Properties predicted by machine learning for materials that may not exist

Formula	Symmetry	Method	Cohesive energy [eV/atom]
Ag3BTe3	P213	ML-r2SCAN	3.0
Hf3Pd2Ge3	P1	ML-r2SCAN	5.6
RbAl6Si2F27	P63/mmc	ML-r2SCAN	5.2
ScRh4CuGa2	P4/mmm	ML-r2SCAN	5.2
BaAg2BiP	P4/nmm	ML-r²SCAN+rVV10	3.4
C8H20N2O2S	C2/c	ML-r²SCAN+rVV10	4.1
ScAl5Ge3C	R3m	ML-r2SCAN	4.4
Zr8Zn2GaSn6Pd8Au	P-1	ML-r2SCAN	4.8
AgBaVO4	Pnma	ML-r²SCAN+rVV10	5.6
LiSr8Nb3O15	P63/m	ML-r2SCAN	5.9
Rb4PaO5	P3	ML-r2SCAN	4.6
In2CuAl	Amm2	ML-r2SCAN	3.0
WCrAu	Imm2	ML-r2SCAN	4.7
Ta3B4N	R-3m	ML-r²SCAN+rVV10	7.8
Hf9Zr4Ti8Ga3	P4/mmm	ML-r2SCAN	5.4
Li2MoS3	P63mc	ML-r2SCAN	4.2
Y3Rh2Sb3	C2/m	ML-r2SCAN	5.0
Sr2AlN	Cmcm	ML-r²SCAN+rVV10	3.7
Ca2YCd2Ge2O8(AsO4)	I41/acd	ML-r2SCAN	5.0
Hg2BeMgS4	I-42m	ML-r²SCAN+rVV10	3.2
Mg2Si3Ni18Sb6	R3m	ML-r2SCAN	4.3
Ni5Be3	Cmmm	ML-r2SCAN	4.6
SrGa2Sn	Pnma	ML-r2SCAN	3.1
Sc3CoPd12	P4/mmm	ML-r2SCAN	4.8
YCu4Si	Cmmm	ML-r2SCAN	4.4
CsRbB2Br8	P-3	ML-r²SCAN+rVV10	3.3
Zn3Si4O10(O2)	P212121	ML-r²SCAN+rVV10	5.4
Ag2MgSnTe2Se2	Fmm2	ML-r²SCAN+rVV10	3.2
UCoGe	Pnma	ML-r2SCAN	5.1
Ti4Cu2Zn5	P2/m	ML-r2SCAN	3.2
Na10CaSn12	I-43m	ML-r2SCAN	2.5
Y3Zn8Ga4NiRh	R-3	ML-r2SCAN	3.1